Properties predicted by machine learning for materials that may not exist (not first-principles results):

According to ML-r²SCAN, C19H14IN (space group P-1) has a predicted band gap of 2.7 eV.

According to ML-r²SCAN, MgGa2S4 (space group Pnma) has a hole mass of 1.5 m_e.

At the ML-r2SCAN+rVV10 with HSE06 band edges level, a Fm-3m CaO(100)/Pnma BiCuS2(100) junction shows a valence offset (film less substrate) of -1.5 eV.

At the ML-HSE06 level, Zn2P2S7 (space group C2) shows an electronic permittivity of 5.1.

At the ML-r²SCAN level, an Ag2CO3(010) slab (space group P212121) (from the bulk band edges) shows an ionization potential of 5.6 eV.

According to ML-r2SCAN+rVV10 with HSE06 band edges, a P6/mmm TiB2(0001) contact to R-3m Al4C3(0001) (remark: this method failed a lab check) has an electron barrier of 0.6 eV.

At the ML-LDA level, W5PdSi2 (space group P4mm) shows a bulk modulus of 294 GPa.

According to ML-HSE06 + spin-orbit coupling, the junction between Ga0.3125In0.6875As and AlSb0.5625As0.4375 (substrate: GaAs(001)) (remark: this method failed a lab check) has an electron barrier from the first layer into the second of 0.6 eV.